Crystal & Symmetry & Method & ε$_{0}$ − ε$_{∞}$ \\
\hline
orthorhombic F$_{3}$Na$_{2}$O$_{4}$SSb & Cmce & ML-r²SCAN & 7 \\
La2ScVS6 & P21/c & ML-r2SCAN and HSE06 & 15 \\
IrTe6Cl3 & R-3c & ML-r2SCAN and r2SCAN+rVV10 & 14 \\
BaSr3AsPO & P4/nmm & ML-r2SCAN and r2SCAN+rVV10 & 26 \\
TaMnO3 & Pnma & ML-r2SCAN+U and HSE06 & 29 \\
triclinic Ge$_{3}$Mg$_{2}$O$_{14}$Sn$_{3}$ & P1 & ML-r²SCAN & 7 \\
orthorhombic copper(II) metasilicate (CuSiO$_{3}$) & Pmma & ML-PBEsol+U & 2.4 \\
MgMoF6 & C2/m & ML-r2SCAN+U and HSE06 & 3.1 \\
trigonal Ca$_{2}$Li$_{10}$O$_{7}$ & P$\bar{3}$m1 & ML-r²SCAN & 8 \\
trigonal F$_{6}$IrKNa & P312 & ML-r²SCAN & 2.5 \\
monoclinic Bi$_{3}$NiO$_{9}$ & Cc & ML-r2SCAN+U and HSE06 & 11 \\
hexagonal S$_{3}$SeW$_{2}$ & P$\bar{6}$m2 & ML-r2SCAN and r2SCAN+rVV10 & 0.08 \\
Bi6O8Se & R-3 & ML-r²SCAN & 27 \\
Rb2Te2O7 & C2/c & ML-r²SCAN & 6 \\
hexagonal tripotassium antimonide (K$_{3}$Sb) & P6$_{3}$/mmc & ML-r2SCAN and r2SCAN+rVV10 & 4.5 \\
tetragonal Ca$_{3}$CuN$_{2}$O & P4/mmm & ML-r²SCAN & 9 \\